InFe9Cu16Ni2Pt9 (space group R3m) | ML-r2SCAN meta-GGA | predicted band gap: 0.0 eV
AlAs0.9375P0.0625/In0.0625Al0.9375As on GaAs(001) | ML-HSE06+SOC (remark: this method failed a lab check) | hole barrier from the first layer into the second: -0.1 eV
double-layer InTe2Cl | ML-r²SCAN+rVV10 (remark: this method failed a lab check) | work of separation: 0.29 J/m²
SrTi0.75Sn0.25O3/SrTiO3 heterojunction, (001) orientation, at the in-plane lattice constant of NaTa0.25Nb0.75O3 | an ML model of a dielectric-dependent hybrid+SOC (remark: this method failed a lab check) | electron barrier from the first layer into the second: 0.0 eV
InSi2Sb (space group P41212), neutral indium vacancy defect, In-rich limit | ML-r²SCAN+rVV10 | formation energy: 2.3 eV
Li2ThGe2 (space group P4/nmm), (103) surface plane | ML-DFT-LDA | surface energy: 1.1 J/m2
Zr8C2S3N3 (space group Cmmm), (111) surface plane | ML-r2SCAN meta-GGA | surface energy: 1.6 J/m2
Dy3CuPt3C2 (space group P3m1) | ML-r2SCAN meta-GGA | plasma frequency: 3.8 eV
Au3SbS3 (space group R3c) | ML-r2SCAN meta-GGA (remark: without LO-TO splitting) | highest zone-center phonon: 355 cm-1
NiHf2O5 (space group Cmcm), (100) surface plane, from the bulk band edges | ML-HSE06 hybrid DFT | ionization potential: 6.7 eV
BiSbTe3 (space group R3m), fluorine replacing tellurium, growth conditions giving the lowest defect formation energy | ML-r²SCAN+rVV10 with HSE06 band edges (remark: further charges may be stable) | formation energy with Fermi level in mid gap: 1.1 eV
Zr2NiSi2 (space group P63/mmc) | ML-r²SCAN+rVV10 | shear modulus: 91 GPa